Rough figures, taken from calculations and perturbed at random

{"formula": "HfZrO4", "sg": "Pc", "case": "nearest-neighbor pair of an oxygen vacancy and substitutional lanthanum on the hafnium sublattice, an ordered alloy", "xc": "approximate HSE06", "association energy for La_Hf(-1) + v_O(0) → La_Hf–v_O(-1) [eV]": 0.07}
{"formula": "diamond-cubic Ge", "sg": "Fd-3m", "case": "Li interstitial as a nearest neighbour of a vacancy left by a missing Ge atom", "xc": "approximate HSE06", "remark": "the atom fills the vacancy", "binding energy (positive if they attract) (v_Ge(-2) + Li_i(+1) → v_Ge–Li_i(-1)) [eV]": 1.11}
{"formula": "monoclinic ZrO2", "sg": "P21/c", "case": "complex of substitutional Hf on the Zr sublattice and a La atom occupying a Zr site", "xc": "approximate HSE06", "association energy for Hf_Zr(0) + La_Zr(-1) → Hf_Zr–La_Zr(-1) [eV]": -0.06}
{"formula": "wurtzite GaN", "sg": "P63mc", "case": "nearest-neighbour configuration of the Mg_Ga substitutional defect and O substituting for N", "xc": "approximate HSE06", "equilibrium binding energy at mid-gap [eV]": 0.61}
{"formula": "monoclinic HfO2", "sg": "P21/c", "case": "nearest-neighbor pair of interstitial F and a S_O substitution", "xc": "approximate HSE06", "remark": "S_O–F_i can rearrange into a lower defect; F_i can rearrange into a lower defect", "defect-pair binding energy for S_O(0) + F_i(-1) → S_O–F_i(-1) [eV]": 0.59}
{"formula": "alpha-Al2O3", "sg": "R-3c", "case": "Hf_Al-H_i pair", "xc": "approximate HSE06", "fixed-charge binding energy (q = +2) [eV]": -0.54}
{"formula": "C-type Y2O3", "case": "Si on Y's site next to a vacancy of O", "xc": "approximate HSE06", "association energy for Si_Y(-1) + v_O(0) → Si_Y–v_O(-1) [eV]": 1.32}
{"formula": "4H-SiC", "case": "As_Si-Cl_C pair", "xc": "approximate HSE06", "remark": "As_Si–Cl_C(+4) may not be converged", "binding energy of the +4 complex [eV]": -2.56}
{"formula": "crystalline InGaZnO4, with Ga and Zn ordered in rows", "case": "nitrogen at an oxygen site paired with a V_Zn vacancy", "xc": "approximate HSE06", "remark": "the host may rearrange around N_O–v_Zn(0); N_O–v_Zn can rearrange into a lower defect; the host may rearrange around v_Zn(0)", "binding energy for all-neutral constituents [eV]": 2.86}
{"formula": "diamond cubic Si", "sg": "Fd-3m", "case": "substitutional carbon on the silicon sublattice beside substitutional arsenic on the silicon sublattice", "xc": "approximate HSE06", "neutral-state association energy [eV]": -0.45}
{"formula": "w-AlN", "case": "first-neighbour pair formed by a single Al vacancy and Y substituting for Al", "xc": "approximate HSE06", "remark": "Y_Al–v_Al can rearrange into a lower defect; v_Al can rearrange into a lower defect", "complex binding energy for total charge -3 [eV]": 0.55}
{"formula": "quartz (SiO2)", "sg": "P3221", "case": "one Ge atom in place of a host Si atom and C on the O sublattice side by side", "xc": "approximate HSE06", "remark": "C_O–Ge_Si can rearrange into a lower defect", "association energy for C_O(-2) + Ge_Si(0) → C_O–Ge_Si(-2) [eV]": 1.17}